Neural-network predictions for known or invented materials

When the (001) surface of KCoHfS3 (space group P21/m) is calculated with ML-r²SCAN+rVV10, the IP is 2.97 eV.
When a BaScO$_2$F(102) slab (space group P4/mmm) is calculated with ML-r²SCAN, the IP is 5.20 eV.